Estimated by a model fitted to DFT

Calculations on Si on O's site next to interstitial H in fluorite CeO2 with ML-predicted HSE06 yield a charge-conserving binding energy for Si_O(+4) + H_i(+1) → Si_O–H_i(+5) of 0.01 eV.

With ML-predicted HSE06, we obtain for Re on Ga's site next to a vacancy of N in wurtzite GaN a binding energy (attraction positive) for Re_Ga(-1) + v_N(+1) → Re_Ga–v_N(0) of 2.01 eV.

Calculations on the Ca_Ga-Mn_Ga complex in monoclinic Ga2O3 with ML-predicted HSE06 (remark: shallow levels aren't counted) yield a transition level above valence band (-1/-2) of 3.37 eV.

Calculations on the Ta_Al-V_N pair in wurtzite AlN [P63mc] with ML-predicted HSE06 (remark: shallow levels aren't counted) yield a 0/-1 thermodynamic level (from VBM) of 4.29 eV.